To the reader: each result here is what a machine-learned model estimates the named functional would give, not a calculation or measurement. Some random noise has been added.

The value we adopt for the surrogate HSE06 pair binding energy (neutral charge states, negative if unbound) of Ca substituting for Ge as a nearest neighbour of the N_i defect in SiGe (F-43m) is about 2.8 eV.
The predicted pair stabilization energy (energy saved by combining two neutral defects into a neutral complex) for SiGe, ordered as zinc blende (the real alloy is random) with one Ru atom in place of a host Si atom sitting right next to the Re_Ge substitutional defect, using surrogate HSE06, is 1.3 eV.
In the surrogate r2SCAN description of an interstitial N atom at the interface of Si(001) with an overlayer of MgIn (remark: an idealized interface), the segregation energy is -3.04 eV.
When the Mo_i defect attached to a cluster of three Al substituted next to a vacancy in Ge (Fd-3m) is treated with surrogate HSE06, the attachment energy (one extra neutral interstitial joining a neutral cluster, positive if bound) is about 1.85 eV.
System: interstitial vanadium in the first coordination shell of an interstitial O atom in Si (remark: all defects neutral); functional: surrogate HSE06; pair binding energy: about 0.6 eV.
For a system consisting of the defect in Ge (Fd-3m) made by adding one Cr atom in an interstitial position to a single Te2V defect, the surrogate HSE06 capture energy (drop in energy on adding one neutral interstitial to the neutral cluster) is 1.6 eV.
The surrogate r2SCAN prediction for the dopant segregation energy (best interface site relative to the semiconductor interior, negative if the interface is preferred) of the TiC (rock salt)/Si(111) interface with S at a site normally held by Si (remark: an idealized interface) is -2.82 eV.
Checked the surrogate r2SCAN relaxed work of separation for an overlayer of Cu(001) on TiN(001) (rock salt structure) with O at an areal density of 11.2 nm^-2 at the buried interface (remark: not checked against measurements) and got 1.4 J/m².
We report the surrogate r2SCAN+rVV10 relaxed interfacial work of separation for a layer of Ir(111) on a substrate of O-ended PtCoO2(0001) (delafossite structure) with 8.3e14 Cl atoms per square centimetre sandwiched between them (remark: this method has passed no lab check, and failed one on pairs that react) as about 0.3 J/m2.
Here the interfacial dopant segregation energy for substitutional Zn at the junction of amorphous Ta0.9Nb0.1O2.5 and Si(001) (remark: an idealized interface; a learned potential made the glass) is given by surrogate r2SCAN as about 0.4 eV.
The surrogate r2SCAN functional places the work of adhesion (energy per area to part the interface into relaxed surfaces, leaving the impurity where the energy is lower) for the Ru(0001)/molybdite-type MoO3(100) boundary decorated with 1.4e15 atoms/cm² of H (remark: not checked against measurements) at about 0.2 J/m2.
Method: surrogate r2SCAN; property: interface segregation energy (referenced to the dopant inside the semiconductor, negative if the best interface site attracts it); structure: the Cr interstitial sitting between the YSb film and the Si(001) surface (remark: an idealized interface); value: about -1.1 eV.
For Mo at a site normally held by Zn adjacent to one Al atom in an interstitial position in ZnS (F-43m), the neutral-pair binding energy expected from surrogate HSE06 is about 2.43 eV.
Going by surrogate r2SCAN+rVV10, the relaxed work of separation (cost per unit area of detaching the film, with the impurity on the more favourable face) for an overlayer of Ag(001) on Mo2C(111) (ζ-Fe2N structure) with S at 2/3 monolayer coverage at the buried interface (remark: this method has passed no lab check, and failed one on pairs that react) should be about 0.91 J/m2.
Method: surrogate HSE06; property: binding energy (cost of moving the two defects far apart, all species neutral); structure: SiGe, ordered as zinc blende (the real alloy is random) containing one O atom in place of a host Ge atom and Be on the Si sublattice as nearest neighbours; value: about 1.77 eV.
